At the ML-HSE06 level, amorphous Ta46Si35Y19 oxide (remark: a learned potential made the glass) shows an estimated band gap E<sub>g</sub> including band-tail states of 5.00 eV.

According to ML-r²SCAN, amorphous Ta50Ge31La19 oxynitride with 13% N (remark: a learned potential made the glass) has an estimated band gap E<sub>g</sub> including band-tail states of 3.19 eV.

At the ML-r²SCAN level, Si<sub>33</sub>Ti<sub>2.5</sub>O<sub>51.6</sub>N<sub>12.9</sub> glass (remark: a learned potential made the glass) shows an estimated band gap E<sub>g</sub> including band-tail states of 2.36 eV.

According to ML-HSE06, Si<sub>20.8</sub>La<sub>11.9</sub>Y<sub>5.8</sub>O<sub>48.6</sub>N<sub>12.9</sub> glass (remark: a learned potential made the glass) has an estimated band gap E<sub>g</sub> including band-tail states of 4.53 eV.

According to ML-HSE06, silicon scandium titanium oxide glass (Si<sub>0.62</sub>Sc<sub>0.27</sub>Ti<sub>0.11</sub>O<sub>1.865</sub>) (remark: a learned potential made the glass) has an estimated band gap E<sub>g</sub> including band-tail states of 4.80 eV.

According to ML-r²SCAN, Si<sub>30.8</sub>Al<sub>7.7</sub>O<sub>38.1</sub>N<sub>23.4</sub> glass (remark: a learned potential made the glass) has an estimated band gap E<sub>g</sub> including band-tail states of 3.74 eV.

According to ML-HSE06, Si-Sr-O glass (cation ratio Si:Sr = 96:4) (remark: a learned potential made the glass) has an estimated band gap E<sub>g</sub> including band-tail states of 5.88 eV.

According to ML-HSE06, Te-Se-Si-Ga glass (36 at.% Se, 13 at.% Si and 8 at.% Ga, balance Te) (remark: a learned potential made the glass) has an estimated E<sub>g</sub> (without band tails) of 1.65 eV.

At the ML-r²SCAN level, aluminum silicon lanthanum oxide glass (Al<sub>0.57</sub>Si<sub>0.28</sub>La<sub>0.15</sub>O<sub>1.64</sub>) (remark: a learned potential made the glass) shows an estimated band gap E<sub>g</sub> including band-tail states of 4.26 eV.

At the ML-r²SCAN level, amorphous Si49Y41La10 oxide (remark: a learned potential made the glass) shows an estimated band gap E<sub>g</sub> including band-tail states of 4.58 eV.

At the ML-HSE06 level, amorphous As68Sc32 oxynitride with 26% N (remark: a learned potential made the glass) shows an estimated band gap E<sub>g</sub> including band-tail states of 3.63 eV.

At the ML-r²SCAN level, silicon magnesium titanium oxide glass (Si<sub>0.5</sub>Mg<sub>0.4</sub>Ti<sub>0.1</sub>O<sub>1.6</sub>) (remark: a learned potential made the glass) shows an estimated band gap E<sub>g</sub> including band-tail states of 3.22 eV.

At the ML-r²SCAN level, amorphous Si71As29 oxynitride with 18% N (remark: a learned potential made the glass) shows an estimated band gap E<sub>g</sub> including band-tail states of 3.19 eV.

According to ML-r2SCAN+D3, S-Ge-Se-Si glass (25 at.% Ge, 14 at.% Se and 9 at.% Si, balance S) (remark: a learned potential made the glass) has an estimated E<sub>g</sub> (without band tails) of 2.21 eV.

According to ML-r2SCAN+D3, amorphous Ge21Si11S68 (remark: a learned potential made the glass) has an estimated E<sub>g</sub> (without band tails) of 2.49 eV.

At the ML-r²SCAN level, amorphous Sr51Si30Al13Ti6 oxide (remark: a learned potential made the glass) shows an estimated band gap E<sub>g</sub> including band-tail states of 3.84 eV.

According to ML-HSE06, titanium yttrium silicon oxide glass (Ti<sub>0.35</sub>Y<sub>0.35</sub>Si<sub>0.3</sub>O<sub>1.825</sub>) (remark: a learned potential made the glass) has an estimated band gap E<sub>g</sub> including band-tail states of 4.53 eV.

According to ML-r²SCAN, amorphous As oxynitride with 23% N (remark: a learned potential made the glass) has an estimated band gap E<sub>g</sub> including band-tail states of 2.49 eV.

At the ML-r²SCAN level, Si<sub>21.1</sub>Ti<sub>14.6</sub>O<sub>50.2</sub>N<sub>14.1</sub> glass (remark: a learned potential made the glass) shows an estimated band gap E<sub>g</sub> including band-tail states of 2.11 eV.

According to ML-r²SCAN, amorphous Sb oxynitride with 35% N (remark: a learned potential made the glass) has an estimated band gap E<sub>g</sub> including band-tail states of 1.90 eV.

At the ML-r²SCAN level, Si-Sr-O glass (cation ratio Si:Sr = 79:21) (remark: a learned potential made the glass) shows an estimated band gap E<sub>g</sub> including band-tail states of 4.34 eV.

At the ML-HSE06 level, As-Se-Te-Ge glass (20 at.% Se, 17 at.% Te and 11 at.% Ge, balance As) (remark: a learned potential made the glass) shows an estimated E<sub>g</sub> (without band tails) of 1.66 eV.

At the ML-HSE06 level, amorphous Si71La24Ti5 oxide (remark: a learned potential made the glass) shows an estimated band gap E<sub>g</sub> including band-tail states of 5.26 eV.

At the ML-HSE06 level, Y<sub>18.1</sub>Ge<sub>15.9</sub>Ti<sub>3.8</sub>O<sub>53.5</sub>N<sub>8.7</sub> glass (remark: a learned potential made the glass) shows an estimated band gap E<sub>g</sub> including band-tail states of 4.04 eV.